| Formula | Symmetry | System | Theory | Remark | Result |
|---|---|---|---|---|---|
| PdW/zirconia gate stack | - | - | ML-DFT (r2SCAN) | a learned potential made the glass; this method failed a lab check | WF_eff 4.30 eV |
| MnPtS4 | C2/m | - | ML-hybrid DFT (HSE06) | - | predicted band gap 0.96 eV |
| Pr2CuO4 | I4/mmm | - | ML-DFT (r2SCAN) | - | effective mass of a hole (m*h) 0.57 m_0 |
| copper tantalum sulfide (100) covered by Nb3S4(10-10) | - | - | ML-r2SCAN+rVV10 with HSE06 band edges | this method failed a lab check | φBn 1.03 eV |
| Zr-Si-Mg-O glass (cation ratio Zr:Si:Mg = 67:17:16) | - | - | ML-r2SCAN+rVV10 | a learned potential made the glass | modulus of elasticity 125 GPa |
| Zr17.3Ba12.5Hf10.4O43.7N16.2 glass | - | - | ML-r2SCAN+rVV10 | a learned potential made the glass | E_form -2.98 eV atom⁻¹ |
| Zn2Po2S5 | R3 | sulfur-site chlorine | ML-hybrid DFT (HSE06) | further charges may be stable | E(+/0) - E_VBM 1.06 eV |
| (110)-oriented Ra2LuCuO4 surface | P4/mmm | - | ML-DFT (r2SCAN) | - | ionization energy 4.22 eV |
| gallium(010)/tantalum disilicide (0001) stack | - | - | ML-r2SCAN+rVV10 | this method failed a lab check | work of separation 2.51 J/m² |
| Hf22.7Y18.6O29.3N29.3 glass | - | - | ML-r2SCAN+rVV10 | a learned potential made the glass | density (d) 7.70 g/cm^3 |
| (133)-oriented Hf15As13 surface | C2/m | - | ML-DFT (r2SCAN) | - | surface energy per unit area 1.17 J/m² |
| Si32.4Ba4.8O48.9N13.8 glass | - | - | ML-r2SCAN+rVV10 | a learned potential made the glass | density (d) 2.96 g/cm^3 |
| iron disulfide (100) covered by tantalum(100) | - | - | ML-r2SCAN+rVV10 with HSE06 band edges | this method failed a lab check | φBn 0.45 eV |
| TaPd3/SiGe(100) interface | - | - | ML-r2SCAN with HSE06 band edges | this method failed a lab check | φBn 0.70 eV |
| TaRh3/indium arsenide (100) interface | - | - | ML-DFT (r2SCAN) | - | interfacial energy 0.90 J/m² |
| silica(110) [I-42d]/BaMg2Sb2(0001) heterojunction, lattice match 2 | - | - | ML-r2SCAN+rVV10 with HSE06 band edges | - | valence band step from the substrate to the film -4.91 eV |
| MgTiN2 | R-3m | - | ML-HSE06, on the structure from r2SCANh | - | high-frequency dielectric constant (HSE06) 8.7 |
| AcLa | Im-3m | - | ML-DFT (r2SCAN) | - | ρ(300 K) 44.4 μΩ·cm |
| cubic lanthanum oxide (110)/barium germanate (001) interface | - | - | ML-r2SCAN+rVV10 | this method failed a lab check | work of separation 0.95 J/m² |
| Sr3MnCo2O6 | C2/c | - | ML-r2SCAN+rVV10 | - | predicted band gap 1.05 eV |
| Fm-3m TaC(100) on P-3m1 MgBe2N2(10-11) | - | - | ML-r2SCAN+rVV10 with HSE06 band edges | this method failed a lab check | φBn 3.44 eV |
| NbMoAs | P-62m | - | ML-DFT (r2SCAN) | - | intraband plasma frequency 2.95 eV |
| Ni2Si on AlN(0001) | - | - | ML-r2SCAN with HSE06 band edges | this method failed a lab check | φBn 2.72 eV |
| AlGaSb (Al content 25%)/MgSeTe (Te content 6.25%) interface (substrate: GaSb(110)) | - | - | ML-HSE06 + SOC | this method failed a lab check | valence band step from the second layer to the first layer 2.17 eV |
| germanium-silicon-antimony-selenium glass (25 at.% Ge, 19 at.% Si, 18 at.% Sb and 38 at.% Se) | - | - | ML-r2SCAN+rVV10 | a learned potential made the glass | density (d) 4.46 g/cm^3 |
| CsK2Tb(PO4)2 | P-3m1 | oxygen-site fluorine | ML-hybrid DFT (HSE06) | further charges may be stable; 4f levels left out | E(0/-) - E_VBM 4.50 eV |
| niobium pentoxide (100)/Zr2Se(100) interface | - | - | ML-r2SCAN+rVV10 | this method failed a lab check | work of separation 2.34 J/m² |
| Y2MgPtO6 | P2_1/c | - | ML-DFT (r2SCAN) | - | ε(0) 15.1 |
| gallium phosphide/In0.3125Al0.5Ga0.1875P interface (substrate: GaAs0.125P0.875(001)) | - | - | ML-HSE06 + SOC | this method failed a lab check | conduction band step from the first layer to the second layer -0.31 eV |
| MgAgAu2 | I4/mmm | - | ML-DFT (r2SCAN) | - | intraband plasma frequency 8.09 eV |
| amorphous HfZnO3 on 4H-SiC | - | - | ML-r2SCAN with hybrid band edges | a learned potential made the glass; this method failed a lab check | conduction band step from the semiconductor to the insulator -0.15 eV |
| IrPS | P2_13 | sulfur-site arsenic | ML-r2SCAN with HSE06 band edges | further charges may be stable | E(0/-) - E_VBM 0.27 eV |